Estimates, from a fitted model

# ML-estimated band gap [eV]; ML-estimated Debye temperature [kelvin]
Cl<sub>2</sub>Cu<sub>2</sub>O<sub>4</sub>Sr<sub>3</sub>, 1.45 351
Cs1.6K0.4Pd3S4, 1.60 156
Si<sub>0.25</sub>Sn<sub>0.75</sub>S<sub>2</sub> (space group Ibam), 2.59 207
Zr<sub>0.24</sub>Ti<sub>0.76</sub>S<sub>3</sub>, 1.17 323
Sr<sub>0.25</sub>Ca<sub>0.75</sub>CeN<sub>2</sub>, 1.91 415
ErAsO4 (space group I41/amd), 5.87 439
In2Ag2SnPdS7, 1.65 214
Cd<sub>2.2</sub>Hg<sub>0.8</sub>AgPS<sub>6</sub>, 2.31 204
Li0.94K0.06NbO3, 3.81 531
Bi<sub>0.26</sub>Sb<sub>1.74</sub>Se<sub>2.73</sub>S<sub>0.27</sub>, 1.05 177
Ag<sub>2</sub>TeI<sub>6</sub>, 1.62 113
AlGdBa<sub>2</sub>S<sub>5</sub>, 3.38 263
SnMgK<sub>2</sub>Te<sub>4</sub>, 1.46 153
Hf<sub>0.95</sub>Ti<sub>0.05</sub>O<sub>2</sub>, 4.62 476
FeI<sub>2.75</sub>Br<sub>0.25</sub>O<sub>9</sub>, 2.25 262
Hg3Bi2(OI4)2, 2.10 103
Ti<sub>0.8</sub>Zr<sub>0.2</sub>S<sub>2</sub>, 0.76 323
CuCSNI<sub>0.0085</sub>Br<sub>0.0015</sub>, 3.85 260
InGa3B4O12, 5.31 609
K<sub>0.1</sub>Na<sub>1.9</sub>O, 3.41 473
Cu0.1Li0.9GaO2, 3.06 520
As2Gd8In2MnS19, 1.99 265
RuCu<sub>7</sub>TiS<sub>5</sub>, 1.05 289
Sr3CrFe6O15, 1.73 410